Estimates for ideal, clean interfaces

{"compound": "Na (110) (Im-3m)/Ti3AlC (110) (Pm-3m)", "method": "ML-r²SCAN+rVV10", "ideal work of separation [J/m²]": 1.3}
{"compound": "Lu (10-10) (P63/mmc)/LuIr2 (111) (Fd-3m)", "method": "ML-r²SCAN+rVV10", "ideal work of separation [J/m²]": 4.8}
{"compound": "WC (10-10) (P-6m2)/Co2FeAl (100) (Fm-3m)", "method": "ML-r²SCAN+rVV10", "ideal work of separation [J/m²]": 6}
{"compound": "HoHg (100) (Pm-3m)/Ba2TiO4 (10-1) (P21/c)", "method": "ML-r²SCAN+rVV10", "remark": "this method failed a lab check: work of separation", "ideal work of separation [J/m²]": 1.8}
{"compound": "ScTe (10-10) (P63/mmc)/Ca (111) (Fm-3m)", "method": "ML-r²SCAN+rVV10", "ideal work of separation [J/m²]": 0.9}
{"compound": "CoSi2 (110) (Fm-3m)/Ru5Si3 (100) (Pbam)", "method": "ML-r²SCAN+rVV10", "ideal work of separation [J/m²]": 4.2}
{"compound": "BaAgP (10-10) (P63/mmc)/Si (100) (Fd-3m)", "method": "ML-r²SCAN+rVV10", "ideal work of separation [J/m²]": 1.6}
{"compound": "Cmcm BaPd(010) on Pa-3 MgSe2(110)", "method": "ML-r²SCAN+rVV10", "remark": "this method failed a lab check: work of separation", "ideal work of separation [J/m²]": 2.2}
{"compound": "P6/mmm NbB2(10-11) on Pm-3m SmRh(110)", "method": "ML-r²SCAN+rVV10", "ideal work of separation [J/m²]": 3}
{"compound": "In(101) on CaMoO4(001) (scheelite structure)", "method": "ML-r²SCAN+rVV10", "remark": "this method failed a lab check: a work of adhesion's change between two substrates", "ideal work of separation [J/m²]": 0.4}
{"compound": "P6/mmm YB2(10-11) on P63/mmc Zr2InN(0001)", "method": "ML-r²SCAN+rVV10", "ideal work of separation [J/m²]": 3.2}
{"compound": "VTc (111) (Pm-3m)/Cu2GeTe3 (121) (Imm2)", "method": "ML-r²SCAN+rVV10", "ideal work of separation [J/m²]": 3.2}
{"compound": "NbN (10-11) (P-6m2)/TaB (010) (Cmcm)", "method": "ML-r²SCAN+rVV10", "ideal work of separation [J/m²]": 4.3}
{"compound": "RbSmO2 (10-14) (R-3m)/CaO2 (001) (I4/mmm)", "method": "ML-r²SCAN+rVV10", "ideal work of separation [J/m²]": 1.2}
{"compound": "Fd-3m LuRh2(110) on Im-3m Cr(100)", "method": "ML-r²SCAN+rVV10", "ideal work of separation [J/m²]": 4.1}
{"compound": "Ti8Se3 (001) (C2/m)/KMgF3 (110) (Pm-3m)", "method": "ML-r²SCAN+rVV10", "remark": "this method failed a lab check: work of separation", "ideal work of separation [J/m²]": 0.9}
{"compound": "Si2N2O (110) (Cmc21)/RbAlF4 (001) (P4/mbm)", "method": "ML-r²SCAN+rVV10", "ideal work of separation [J/m²]": 0.5}
{"compound": "ScAl3 (100) (Pm-3m)/LaGa2 (10-12) (P6/mmm)", "method": "ML-r²SCAN+rVV10", "ideal work of separation [J/m²]": 1.9}
{"compound": "Pnma TiB(001) on P-4m2 CdZnTe2(112) [zincblende (110)]", "method": "ML-r²SCAN+rVV10", "remark": "this method failed a lab check: work of separation", "ideal work of separation [J/m²]": 2}
{"compound": "V (110) (Im-3m)/Nd2O2Se (0001) (P-3m1)", "method": "ML-r²SCAN+rVV10", "remark": "this method failed a lab check: work of separation", "ideal work of separation [J/m²]": 2.1}
{"compound": "ScB2 (0001) (P6/mmm)/NbGe2 (0001) (P6222)", "method": "ML-r²SCAN+rVV10", "ideal work of separation [J/m²]": 4.1}
{"compound": "V3S (110) (I-42m)/BaNb7O9 (001) (P4/mmm)", "method": "ML-r²SCAN+rVV10", "ideal work of separation [J/m²]": 1.8}
{"compound": "Mo5Ge3 (101) (I4/mcm)/Si2N2O (100) (Cmc21)", "method": "ML-r²SCAN+rVV10", "remark": "this method failed a lab check: work of separation", "ideal work of separation [J/m²]": 3}
{"compound": "P6/mmm ThNi2(0001) on P63/mmc Zr(10-10)", "method": "ML-r²SCAN+rVV10", "ideal work of separation [J/m²]": 4.5}